WRaO<sub>4</sub> (space group P2<sub>1</sub>/c), O vacancy (V<sub>O</sub>)
functional: ML-r2SCAN with HSE06 band edges
remark: further charges may be stable
(+1/0) defect level above the top of the valence band: 3.82 eV

Se<sub>2</sub>PdAl<sub>3</sub>(10-10) (space group P6<sub>3</sub>/mmc)
functional: an ML model of the study of adsorption in HSE06+D4 (starting from r2SCAN's structures)
ΔE<sub>ads</sub>(H<sub>2</sub>O) at the HSE06-D4 level: -0.96 eV

Au<sub>5</sub>Co<sub>12</sub>In<sub>5</sub> (space group Immm)
functional: ML-DFT (r2SCAN)
modulus of rigidity (G): 42.9 GPa

AgNiOs<sub>2</sub>(001) (space group P4/mmm)
functional: ML-RPBE
adsorption energy of atomic hydrogen at the GGA-RPBE level: 0.08 eV

Ba2YNbO6 (space group C2/m), (111) surface, from the bulk band edges
functional: ML-hybrid DFT (HSE06)
ionization energy: 6.59 eV

Hf6Ta3Ga17N12O27 (space group P21)
functional: ML-DFT (r2SCAN)
modulus of rigidity (G): 81 GPa

amorphous Ta0.51Ti0.24Ba0.15Pb0.1Ox
functional: ML-r2SCAN with HSE06's shift
remark: a learned potential made the glass; this method failed a lab check
predicted Tauc-plot optical bandgap: 4.26 eV

barium pentafluoroaluminate (space group C2/c), Ba vacancy (V<sub>Ba</sub>)
functional: ML-hybrid DFT (HSE06)
remark: further charges may be stable
(+1/0) defect level above the top of the valence band: 0.88 eV

TaRu on β-Ga2O3(001)
functional: ML-DFT (r2SCAN)
interfacial energy σ: -0.25 J/m²

TiTa2O7 (space group P1)
functional: ML-hybrid DFT (HSE06)
predicted band gap E<sub>g</sub>: 3.77 eV

Pd<sub>4</sub>PrB (space group P6/mmm)
functional: ML-DFT (r2SCAN)
incompressibility: 150 GPa

RuMoB<sub>4</sub>(100) (space group Pmmn)
functional: ML-DFT (r2SCAN)
work function φ: 4.85 eV